Values estimated by a neural network for possibly hypothetical materials (not first-principles results):

We ran ML-r²SCAN on hexagonal Ba2RuO6 in P6_3mc and found that its bulk modulus is 66 GPa.
We ran ML-r²SCAN with HSE06's shift on Sb53Te27S20 glass (at.%) (remark: a learned potential made the glass; this method failed a lab check) and found that its estimated Tauc gap is 0.6 eV.
We ran ML-r²SCAN+rVV10 on tetragonal CsRb2TiNbO6 in P-42m and found that its bulk modulus is 42 GPa.
We ran ML-r²SCAN on trigonal Ni3BeAlSi in P3m1 and found that its resistivity at 300 K is 8 μΩ cm.
We ran ML-r²SCAN+rVV10 on a trigonal MgSnTe2(11-20) slab in P3m1 and found that its surface energy is 0.4 J/m².
When Y(0001) on ZnF2(110) (rutile structure) is calculated with ML-r²SCAN+rVV10 with HSE06 band edges, the electron barrier is 0.7 eV.
We ran an ML model of a dielectric-dependent hybrid with spin–orbit coupling on β-AlGaO3/β-Al0.75In0.25GaO3 on β-Ga2O3(−201) (remark: this method failed a lab check) and found that its hole barrier from the first layer into the second is -0.2 eV.
When an orthorhombic Ba4B5(0 1 0) slab in Pbam is calculated with ML-RPBE, the adsorption energy of O by RPBE is -2.1 eV.
When a neutral Mg-site vacancy in tetragonal Mg4AgIn5 in P4/mmm (Mg-rich) is calculated with ML-r²SCAN, the formation energy is 0.4 eV.
When rhombohedral La3Ga9Te2P4Se6 in R3m is calculated with ML-HSE06, the estimated band gap is 0.9 eV.
When amorphous Ir28Bi50H22 at 2.802 g/cm³ is calculated with ML-r²SCAN+rVV10 (remark: a learned potential made the glass), the formation energy is 0.2 eV/atom.
When an orthorhombic Cu2GeTeSe2(1 0 1) slab in Imm2 is calculated with ML-RPBE, the adsorption energy of O by RPBE is 1.4 eV.
When trigonal Ba3CaMgCd3Ni4F24 in P-31c is calculated with ML-r²SCAN+U and HSE06, the static dielectric constant is 8.
We ran ML-r²SCAN on amorphous Mg52Al48 oxide (remark: a learned potential made the glass) and found that its estimated gap with tail states is 3.6 eV.
When YMgCr2GaPt15 in P4/mmm is calculated with ML-r²SCAN, the formation energy is -0.6 eV per atom.
We ran ML-r²SCAN+rVV10 with HSE06 band edges on monolayer Bi2Te3 on Ag(100) (remark: this method failed a lab check) and found that its electron barrier is -0.8 eV.